## Na2TlCrF8 (C2/m, monoclinic)
ML-r2SCAN+U results
incompressibility: 47.6 GPa

## CaFe2Cu2 (P63/m, hexagonal)
ML-r2SCAN meta-GGA results
predicted band gap: 0.00 eV

## amorphous W85Te10Ti5 oxide
ML-r2SCAN+rVV10 results
remark: a learned potential made the glass
E_form: -2.18 eV per atom

## BaPt2OZn (P4/nmm, tetragonal)
ML-r2SCAN meta-GGA results
plasma frequency ω_p: 3.52 eV

## YBiSb2O8 (P2/c)
ML-HSE06 hybrid DFT results
predicted band gap: 3.69 eV

## Eu2TeI2 (R-3m, rhombohedral)
ML-r2SCAN+rVV10 results
incompressibility: 17.6 GPa

## YNbO4 (C2/m, monoclinic)
ML-r2SCAN meta-GGA results
shear modulus μ: 40.7 GPa

## K3LaAs2 (C2/c, monoclinic)
ML-HSE06 hybrid DFT results
predicted band gap: 1.47 eV